{"compound": "amorphous Ag62Zn38 oxide", "method": "ML-r²SCAN+rVV10", "remark": "a learned potential made the glass", "formation energy relative to the pure elements [eV/atom]": -0.8}
{"compound": "Al0.0625Ga0.9375As/Al0.125Ga0.875As0.9375Sb0.0625 on In0.75Al0.25P(110)", "method": "ML-HSE06 with spin–orbit coupling", "remark": "this method failed a lab check", "ΔEc (Al0.125Ga0.875As0.9375Sb0.0625 relative to Al0.0625Ga0.9375As) [eV]": 0.1}
{"compound": "manganese cobalt germanide Mn3Co2Ge5", "space_group": "P21/m", "method": "ML-r2SCAN meta-GGA", "estimated energy band gap [eV]": 0.0}
{"compound": "thallium nickel oxide Tl2Ni2O7", "space_group": "Fd-3m", "method": "ML-DFT (PBEsol)", "modulus of elasticity in shear [GPa]": 95}
{"compound": "hafnium titanium nitride HfTiN2", "space_group": "P4/mmm", "system": "(001) face", "method": "ML-RPBE", "RPBE-calculated hydrogen adsorption energy ΔE_H* [eV]": -0.2}
{"compound": "In(101) on K2NiF4-type Sr2TiO4(001)", "method": "ML-r²SCAN+rVV10 with HSE06 band edges", "n-type barrier height [eV]": 0.3}
{"compound": "BaCu2GeSeS3", "space_group": "P1", "system": "vacant copper site (Vac_Cu), at the allowed chemical potentials that minimize its formation energy", "method": "ML-r²SCAN with HSE06 band edges", "remark": "further charges may be stable", "E_form (EF at midgap) [eV]": -0.1}
{"compound": "silver iron palladium oxide Ag3FePd3O8", "space_group": "P1", "method": "ML-r2SCAN meta-GGA", "remark": "without LO-TO splitting", "ω_max(Γ) [1/cm]": 577}
{"compound": "solid solution of phosphorus in molybdenum at a temperature of 500 K", "method": "ML-r2SCAN meta-GGA", "free energy of grain boundary segregation [eV]": -1.8}
{"compound": "Fm-3m PbF2(110) on R-3 MgTiO3(01-12), lattice match 3", "method": "ML-r²SCAN+rVV10", "remark": "this method failed a lab check", "work of separation [J/m^2]": 1.0}
{"compound": "KCaHfAlAs2O10 (001) surface", "space_group": "P1", "method": "ML-r2SCAN meta-GGA", "surface energy [J/m^2]": 0.6}
{"compound": "lutetium beryllium germanide LuBeGe", "space_group": "P-6m2", "method": "ML-r2SCAN meta-GGA", "bulk modulus [GPa]": 103}